# Predictions of a model fitted to DFT for possibly hypothetical materials (not simulated directly)

a-Ga0.7Hf0.17Al0.13O1.585; ML-r2SCAN+rVV10 (remark: a learned potential made the glass); mass density (ρ): 5.85 g/cm³
Mo0.69B0.31 amorphous alloy; ML-DFT (r2SCAN) (remark: a learned potential made the glass); mass density (ρ): 8.97 g/cm³
Co0.62W0.2B0.18 amorphous alloy; ML-DFT (r2SCAN) (remark: a learned potential made the glass); mass density (ρ): 11.60 g/cm³
a-In0.52Ge0.18Zn0.17Sn0.13O1.57; ML-r2SCAN+rVV10 (remark: a learned potential made the glass); mass density (ρ): 6.26 g/cm³
a-La0.72P0.13B0.09Y0.06O1.63; ML-r2SCAN+rVV10 (remark: a learned potential made the glass); mass density (ρ): 5.65 g/cm³
a-Hf0.75Ca0.25O1.75; ML-r2SCAN+rVV10 (remark: a learned potential made the glass); mass density (ρ): 8.00 g/cm³
a-Lu0.67Ba0.33O1.335; ML-r2SCAN+rVV10 (remark: a learned potential made the glass); mass density (ρ): 7.67 g/cm³
amorphous Ga37Al36Zn27 oxide; ML-r2SCAN+rVV10 (remark: a learned potential made the glass); mass density (ρ): 4.47 g/cm³
a-Hf0.87Al0.09Zr0.04O1.955; ML-r2SCAN+rVV10 (remark: a learned potential made the glass); mass density (ρ): 8.95 g/cm³
Fe0.75Co0.15Nb0.1 amorphous alloy; ML-DFT (r2SCAN) (remark: a learned potential made the glass); mass density (ρ): 7.99 g/cm³
a-Co0.54Si0.1B0.36; ML-DFT (r2SCAN) (remark: a learned potential made the glass); mass density (ρ): 7.28 g/cm³
a-Al0.27Ge0.11Te0.62; ML-r2SCAN+rVV10 (remark: a learned potential made the glass); mass density (ρ): 4.88 g/cm³